Machine-learning estimates, not calculations

Fm-3m Ag(110) on R-3m KErS2(10-14) | estimated r2SCAN+rVV10 (remark: this method failed a lab check: work of separation) | work of separation 0.95 J/m²
P4/mmm NbRu(101) on Fm-3m YH2(110) | estimated r2SCAN+rVV10 | work of separation 2.32 J/m²